These calculated values have been blurred a little, so none is exact

{"formula": "baddeleyite-type HfO2", "case": "complex of silicon incorporated on the hafnium sublattice and niobium incorporated on the hafnium sublattice", "xc": "approximate DFT-HSE06", "transition level below conduction band (+1/0) [eV]": 1.58}